Estimated by a model fitted to DFT

ML-predicted HSE06 predicts that the 1NN complex of Ag substituting for Ga with substitutional O on the N site in wurtzite GaN (remark: shallow levels aren't counted) has an energy of the +1/0 transition above the valence band top of 0.33 eV.
ML-HSE06 gives the V_Ce-V_O complex in ceria (CeO2) [Fm-3m] (remark: shallow levels aren't counted) a transition level for +2/+1 relative to the VBM of 0.91 eV.
surrogate HSE06 gives S on the O site beside substitutional Na on the Hf sublattice in monoclinic HfO2 [P21/c] (remark: shallow levels aren't counted) a transition level above valence band (+1/-1) of 2.42 eV.
ML-estimated HSE06 gives the N_O substitutional defect next to the P-on-O substitution in wurtzite BeO a pair binding energy at total charge 0 of 1.94 eV.
surrogate HSE06 predicts that Cu on the Si sublattice adjacent to B substituting for Si in α-quartz SiO2 [P3221] (remark: shallow levels aren't counted) has an energy of the 0/-1 transition below the conduction band bottom of 6.19 eV.
surrogate HSE06 predicts that a Fe atom occupying a Hf site next to Ti at a Hf site in hafnon, HfSiO4 has a pair binding energy at total charge -4 of -1.12 eV.
ML-estimated HSE06 gives a complex of Al at a Zr site and W on the Zr site in monoclinic ZrO2 (remark: shallow levels aren't counted) a transition level below conduction band (0/-1) of 1.41 eV.
ML-predicted r2SCAN gives the -2 state of Si on the As site paired with a As vacancy in AlAs (zinc-blende) an activation energy for migration of 2.71 eV.
ML-HSE06 predicts that P substituting for O paired with Se on the O site in α-Al2O3 has a binding energy of the pair in charge state +3 of 1.87 eV.
estimated HSE06 predicts that Li substituting for Y paired with substitutional Zr on the Y sublattice in bixbyite Y2O3 (remark: shallow levels aren't counted) has a distance of the -1/-2 level below the conduction band of 0.11 eV.
surrogate r2SCAN predicts that Sb migration by the interstitial mechanism in Si [Fd-3m] (diamond-cubic, charge -1) has an energy barrier for diffusion (excluding formation) of 0.81 eV.
ML-predicted HSE06 predicts that the interstitial Au atom [-1] in ZnO (wurtzite) has an energy barrier for diffusion (excluding formation) of 0.93 eV.
ML-estimated HSE06 predicts that a nearest-neighbor pair of a vacant carbon site and a P_C substitution in 4H-SiC (remark: shallow levels aren't counted) has a charge transition level (0/-1) below the conduction band minimum of 0.91 eV.
estimated HSE06 gives the nearest-neighbour configuration of a single Ge atom replacing Hf and substitutional Mg on the Zr site in HfZrO4 [Pc] (an ordered alloy) a complex binding energy for total charge -4 of -0.29 eV.
ML-HSE06 gives the Be_Sc-F_O pair in bixbyite Sc2O3 a binding energy (positive if they attract) (Be_Sc(0) + F_O(+1) → Be_Sc–F_O(+1)) of 0.53 eV.
surrogate HSE06 predicts that a complex of Lu replacing a Si atom and a H_i interstitial in zinc-blende SiGe [F-43m] (an ordered alloy) has a binding energy (positive if they attract) (Fermi level at the valence band's top) of 0.73 eV.
surrogate HSE06 predicts that interstitial Cl next to interstitial H in sinoite (Si2N2O) (remark: shallow levels aren't counted) has a transition level above valence band (0/-2) of 4.9 eV.
ML-estimated HSE06 gives a S_O substitution next to a potassium interstitial in rhombohedral LaAlO3 a binding energy at E_F = the valence band's top of -0.71 eV.
estimated HSE06 predicts that the first-neighbour pair formed by a single Si atom replacing Ga and F on the As sublattice in cubic GaAs has a fixed-charge binding energy for F_As(0) + Si_Ga(+1) → F_As–Si_Ga(+1) of 0.58 eV.
ML-predicted HSE06 predicts that a F atom occupying an O site next to an extra, interstitial Mn atom in rock-salt MgO (remark: shallow levels aren't counted) has a +2/+1 level, VBM-referenced of 4.01 eV.
ML-estimated HSE06 predicts that Ca on the Zn sublattice adjacent to one F atom in place of a host Te atom in zinc-blende ZnTe has a defect-pair binding energy for Ca_Zn(0) + F_Te(-1) → Ca_Zn–F_Te(-1) of 0.87 eV.
ML-predicted r2SCAN predicts that Br on interstitial sites with charge -1 in WS2 (bulk 2H) has a migration barrier of 1 eV.
ML-predicted DFT-HSE06 gives a pair made of P-site O and vanadium in an interstitial position in GaP (gallium phosphide) an association energy ((O_P–vanadium_i)^+2 formed from O_P^+1 + vanadium_i^+1, positive means attraction) of 0.31 eV.
ML-HSE06 gives rhenium on the carbon site next to a N_i interstitial in diamond a binding energy of the pair in charge state +2 of 3.34 eV.
ML-predicted HSE06 hybrid DFT gives interstitial H next to interstitial vanadium (V, which isn't a vacancy) in β-Ga2O3 [C2/m] (remark: shallow levels aren't counted) a transition level below conduction band (+4/+3) of 2.54 eV.
estimated r2SCAN gives Pt_Ti bound to a nearest-neighbour Ti vacancy in TiC [Fm-3m] (rock-salt) a long-range migration barrier of 5.06 eV.
ML-predicted HSE06 predicts that the Sn_B-Be_i pair in c-BN (remark: shallow levels aren't counted) has a transition level above valence band (+1/0) of 5.13 eV.
ML-predicted HSE06 predicts that Mo on the In site paired with a In vacancy, q = 0 in In2O3 [Ia-3] (bixbyite) has a migration barrier of 3.1 eV.
ML-HSE06 predicts that the C_Ga-Li_i complex in In0.5Ga0.5As, with In and Ga in alternate (001) planes (the real alloy is mostly random) has an energy gain upon C_Ga(+1) + Li_i(+1) + 2 e⁻ → C_Ga–Li_i(0) of -0.05 eV.
surrogate HSE06 predicts that As on N's site next to In on Al's site in wurtzite AlN [P63mc] has an energy lowering upon pairing, As_N(+2) + In_Al(0) → As_N–In_Al(+2) of 0.23 eV.
surrogate HSE06 gives P on F's site next to interstitial Cl in CaF2 [Fm-3m] a fixed-charge binding energy for P_F(+6) + Cl_i(0) → P_F–Cl_i(+6) of 1.27 eV.
ML-predicted HSE06 gives the F_S-Y_Mo complex in bulk 2H-MoS2 a binding energy for all-neutral constituents of 2.14 eV.